Machine-learning estimates (not calculations):

[ML-r2SCAN with HSE06 band edges] V3Sb on CdS(0001) (remark: this method failed a lab check): electron barrier = -0.11 eV
[ML-r2SCAN] a-SiO2/a-HfO2 (oxide layer: 75% Mo + 25% Sm) (remark: a learned potential made the glass; this method failed a lab check; the HfO2 is largely crystalline): threshold shift = -0.301 V
[ML-r2SCAN+rVV10] Pnma Sr2Sn(001) on Fd-3m Ge(110), fit 2 (remark: this method failed a lab check): work of separation = 1.46 J/m²
[ML-r2SCAN] tetragonal Sc3Cr7Mo12 [P4/mmm]: shear modulus = 81 GPa